Estimated by a model fitted to DFT

compound & symmetry & case & method & remark & result \\
\hline
beta-gallium(III) oxide & C2/m & substitutional Nb on the Ga site adjacent to substitutional C on the Ga site & surrogate HSE06 hybrid DFT & - & binding energy (positive if they attract) (C_Ga(+1) + Nb_Ga(0) → C_Ga–Nb_Ga(+1)) 0.56 eV \\
cuprite copper(I) oxide & - & F interstitial adjacent to substitutional Cl on the O site & ML-predicted HSE06 hybrid DFT & - & binding energy (positive if they attract) (between neutral defects) 2.19 eV \\
CaF2 & Fm-3m & Sr migration by the vacancy mechanism, fluorite-type, on Ca's site, paired with a vacancy of Ca, charge -2 & estimated HSE06 hybrid DFT & - & migration barrier 2.36 eV \\
alpha-Al2O3 & R-3c & As on O's site next to Mn on Al's site & ML-estimated HSE06 hybrid DFT & - & binding energy (positive if they attract) (between neutral defects) 1.57 eV \\
ordered Hf0.5Zr0.5O2 & Pc & substitutional Sc on the Hf site adjacent to substitutional In on the Zr site, chemically ordered alloy & ML-HSE06 hybrid DFT & - & binding energy (positive if they attract) (In_Zr(0) + Sc_Hf(+1) → In_Zr–Sc_Hf(+1)) 0.8 eV \\
monoclinic hafnia & - & Na interstitial adjacent to the Li interstitial & estimated HSE06 hybrid DFT & shallow levels aren't counted & transition level above valence band (+2/0) 5.06 eV \\
4H-silicon carbide & - & H interstitial adjacent to the Be interstitial & ML-HSE06 hybrid DFT & - & binding energy (positive if they attract) (Be_i(+2) + H_i(-1) → Be_i–H_i(+1)) 2.3 eV \\
tetragonal zirconium dioxide & P42/nmc & W interstitial migration, 6+ charge state & surrogate HSE06 hybrid DFT & - & migration barrier 2.86 eV \\